Rough figures, taken from calculations and perturbed at random

compound	space group	system	method	result
GaAs	F-43m	H migration by the interstitial mechanism, zinc-blende, charge +1	approximate r2SCAN	migration barrier for 3D percolation 0.75 eV
Ta	Im-3m	Mg migration by the vacancy mechanism, bcc, on Ta's site, paired with a vacancy of Ta	approximate r2SCAN	migration barrier for 3D percolation 0.37 eV
Si3N4	P63/m	Ti migration by the interstitial mechanism, β-phase, charge +2, unpaired electrons: 2	approximate r2SCAN	migration energy (Em) parallel to [0 0 1] 0.38 eV
germanium (Ge)	-	migration of the Si interstitial, net charge 0	approximate HSE06	migration barrier for 3D percolation 0.79 eV